* non-crystalline MoTaCr (atomic ratio Mo:Ta:Cr = 79:16:5): ML-r2SCAN (remark: a learned potential made the glass) mass density 10.94 g/cm^3
* Nb23.2Al5.3Mg2.8O68.7 glass: ML-r²SCAN+rVV10 (remark: a learned potential made the glass) mass density 4.15 g/cm^3
* Hf–Zr–Al–O–N glass (16.8 at.% Hf, 10.9 at.% Zr, 11.3 at.% Al, 37.8 at.% O and 23.1 at.% N): ML-r²SCAN+rVV10 (remark: a learned potential made the glass) mass density 7.06 g/cm^3
* a-Si0.84B0.13Ti0.03O1.94: ML-r²SCAN+rVV10 (remark: a learned potential made the glass) mass density 2.18 g/cm^3
* W24.75Mg0.51O74.75 glass: ML-r²SCAN+rVV10 (remark: a learned potential made the glass) mass density 5.36 g/cm^3
* Mg18.9Ge13.9Ga8.2O59 glass: ML-r²SCAN+rVV10 (remark: a learned potential made the glass) mass density 4.15 g/cm^3
* amorphous N93B6O1: ML-r2SCAN (remark: a learned potential made the glass) mass density 3.16 g/cm^3
* amorphous Ge53La47 oxynitride with 80% N: ML-r²SCAN+rVV10 (remark: a learned potential made the glass) mass density 5.82 g/cm^3
* TiGeSe glass (atomic ratio Ti:Ge:Se = 19:11:70): ML-r²SCAN+rVV10 (remark: a learned potential made the glass) mass density 4.26 g/cm^3
* La25.8Zr6.3Nb4.8O63.2 glass: ML-r²SCAN+rVV10 (remark: a learned potential made the glass) mass density 5.97 g/cm^3
* amorphous Sn61Ga26Ni13 oxide: ML-r²SCAN+rVV10 (remark: a learned potential made the glass) mass density 6.26 g/cm^3
* Ti–La–O–N glass (21.9 at.% Ti, 16.5 at.% La, 48.1 at.% O and 13.6 at.% N): ML-r²SCAN+rVV10 (remark: a learned potential made the glass) mass density 5.20 g/cm^3
* non-crystalline FeHfScTa (atomic ratio Fe:Hf:Sc:Ta = 60:18:12:10): ML-r2SCAN (remark: a learned potential made the glass) mass density 9.67 g/cm^3
* amorphous Si60La31Fe9 oxynitride with 35% N: ML-r²SCAN+rVV10 (remark: a learned potential made the glass) mass density 4.32 g/cm^3
* amorphous Si51Co32Ni17 oxide: ML-r²SCAN+rVV10 (remark: a learned potential made the glass) mass density 3.33 g/cm^3
* Si–B–O–N glass (24.9 at.% Si, 16.6 at.% B, 26.3 at.% O and 32.2 at.% N): ML-r²SCAN+rVV10 (remark: a learned potential made the glass) mass density 2.43 g/cm^3